Estimates from a network trained on simulations for materials that may not exist (not calculations).

We ran ML-r2SCAN+rVV10 on Fd-3m TiW(100) [bcc (100)] on I-42d CuAlS2(110) (remark: this method failed a lab check) and found that its interface separation energy is 2.42 J m-2. When P21/c Ba2Bi2O5(100) on Fd-3m ZnGa2O4(111) is calculated with ML-r2SCAN+rVV10 (remark: this method failed a lab check), the interface separation energy is 1.84 J m-2. We ran ML-r2SCAN+rVV10 on TlAlF4(001) on top of Rh(111), lattice match 2 (remark: this method failed a lab check) and found that its interface separation energy is 0.58 J m-2. When RuB2(110) on top of K(110), lattice match 2 is calculated with ML-r2SCAN+rVV10 (remark: this method failed a lab check), the interface separation energy is 1.32 J m-2. When ZrTe(10-10) on top of PbZrO3(100) is calculated with ML-r2SCAN+rVV10 (remark: this method failed a lab check), the interface separation energy is 0.36 J m-2. When BaMg2P2(0001) on top of Cu(111), lattice match 2 is calculated with ML-r2SCAN+rVV10 (remark: this method failed a lab check), the interface separation energy is 1.66 J m-2. When Rh(100) on top of Te(10-10), lattice match 2 is calculated with ML-r2SCAN+rVV10 (remark: this method failed a lab check), the interface separation energy is 3.05 J m-2. When BaO2(110) on top of Ni3Sn4(100) is calculated with ML-r2SCAN+rVV10 (remark: this method failed a lab check), the interface separation energy is 1.46 J m-2. We ran ML-r2SCAN+rVV10 on R-3m Bi(0001) on P63/mmc Nb2AlC(0001) (remark: this method failed a lab check) and found that its interface separation energy is 2.03 J m-2. We ran ML-r2SCAN+rVV10 on TiAl(110) on top of MgPdF6(21-3-2) (remark: this method failed a lab check) and found that its interface separation energy is 6.09 J m-2. We ran ML-r2SCAN+rVV10 on Pt(100) on top of ScAl3(100) (remark: this method failed a lab check) and found that its interface separation energy is 5.63 J m-2. When NaNO3(10-14) on top of MgSe(100) is calculated with ML-r2SCAN+rVV10 (remark: this method failed a lab check), the interface separation energy is 0.37 J m-2.